Estimates, from a fitted model

For each compound: ML-estimated static dielectric constant; ML-estimated hardness [GPa]
TlGaNb2O7, 34.5 6.1
Ba2AgIO6, 14.8 4.8
LaLuSb2O6, 14.6 4.9
PrH3(SiO2)3 (R3m, no. 160), 6.6 4.9
Ba2SiH2O5, 10.4 4.0
MoH2O3F2, 7.0 1.8
Rb2Na2GeO4, 8.3 2.6
Bi6SO12, 36.9 2.5
Ba5Ta3.59Nb0.41O15, 29.6 7.7
Ba2SrP2O8, 13.5 4.2
EuY2ClO4, 13.8 6.3
Cu2Zn3O4, 8.8 4.3
AgH, 16.7 1.1
NiSc2Se4, 19.2 3.4
Sr3Yb2H2O5, 17.0 5.5
KLiGe2O5, 6.9 4.7